Estimated by a model fitted to DFT

Q: What does surrogate r2SCAN+rVV10 give for Mo2B(101) deposited on SrGa4(103)?
A: The work of separation is 3 J/m2.

Q: What does surrogate r2SCAN+rVV10 give for Ta5B6(111) deposited on Mo(110)?
A: The work of separation is 4.8 J/m2.

Task: estimate the surrogate r2SCAN+rVV10 result for PtGeSe(010) deposited on Si(100).
Answer: work of separation 1.7 J/m2

Task: estimate the surrogate r2SCAN+rVV10 result for Cu(001) on CaWO4(001) (scheelite structure) (remark: this method failed a lab check: a work of adhesion's change between two substrates).
Answer: work of separation 0.6 J/m2

Q: What does surrogate r2SCAN+rVV10 give for monoclinic MoO2(100) deposited on La4Ti3O12(0001) (remark: this method failed a lab check: work of separation)?
A: The work of separation is 1.2 J/m2.

Q: What does surrogate r2SCAN+rVV10 give for Ra(110) deposited on LuMg(111)?
A: The work of separation is 1 J/m2.

Task: estimate the surrogate r2SCAN+rVV10 result for NbGa3(112) deposited on ZnGa2Te4(100) (remark: this method failed a lab check: work of separation).
Answer: work of separation 0.8 J/m2

Task: estimate the surrogate r2SCAN+rVV10 result for Os(10-11) deposited on PbS(100) (remark: this method failed a lab check: work of separation).
Answer: work of separation 2.3 J/m2